Machine-learning estimates, not calculations

P-6m2 MoC(10-10) on P63/mmc InGaO3(11-20) was studied in ML-estimated r2SCAN+rVV10 (remark: this method failed a lab check: work of separation), where its W_sep equals 1.82 J/m^2.
CuPd(110) on a B-type pentoxide-structured Ta2O5(110) substrate was studied in ML-estimated r2SCAN+rVV10 (remark: this method failed a lab check: a work of adhesion's change between two substrates), where its W_sep equals 1.21 J/m^2.
Within ML-estimated r2SCAN+rVV10, TmAu(100) (Pm-3m) deposited on NbPd3(112) (I4/mmm) is found to have a W_sep of 3.38 J/m^2.
MgTe(10-10) (P63mc) deposited on ZnP2(001) (P43212) was studied in ML-estimated r2SCAN+rVV10, where its W_sep equals 0.5 J/m^2.
Ir(111) (Fm-3m) deposited on Al(100) (Fm-3m) was studied in ML-estimated r2SCAN+rVV10, where its W_sep equals 5.71 J/m^2.
Within ML-estimated r2SCAN+rVV10, TiRe(100) (Pm-3m) deposited on Pb(110) (Fm-3m) is found to have a W_sep of 2.67 J/m^2.
Within ML-estimated r2SCAN+rVV10, C(111) (Fd-3m) deposited on YI3(0001) (R-3) is found to have a W_sep of 0.26 J/m^2.
Within ML-estimated r2SCAN+rVV10, In(110) (I4/mmm) deposited on Pm(0001) (P63/mmc) is found to have a W_sep of 2.1 J/m^2.
Within ML-estimated r2SCAN+rVV10, RbDyO2(0001) (R-3m) deposited on MgGeP2(100) (I-42d) is found to have a W_sep of 0.37 J/m^2.
Within ML-estimated r2SCAN+rVV10, P-31m Ta2N(0001) on Fm-3m Ni(111) is found to have a W_sep of 5.66 J/m^2.
MgO(100) (Fm-3m) deposited on KPrS2(10-14) (R-3m) was studied in ML-estimated r2SCAN+rVV10, where its W_sep equals 0.41 J/m^2.
Within ML-estimated r2SCAN+rVV10, As(0001) (R-3m) deposited on LaCuO2(01-12) (R-3m) (remark: this method failed a lab check: work of separation) is found to have a W_sep of 0.42 J/m^2.
Pd3Sn(100) (Pm-3m) deposited on MgO2H2(0001) (P-3m1) was studied in ML-estimated r2SCAN+rVV10 (remark: this method failed a lab check: work of separation), where its W_sep equals 0.63 J/m^2.
Fe(110) (Im-3m) deposited on YIr2(100) (Fd-3m) was studied in ML-estimated r2SCAN+rVV10, where its W_sep equals 3.84 J/m^2.
Within ML-estimated r2SCAN+rVV10, LiBr(100) (Fm-3m) deposited on PrAlO3(01-12) (R-3c) is found to have a W_sep of 0.77 J/m^2.
HfMo2(111) (Fd-3m) deposited on Mg(0001) (P63/mmc) was studied in ML-estimated r2SCAN+rVV10, where its W_sep equals 3.38 J/m^2.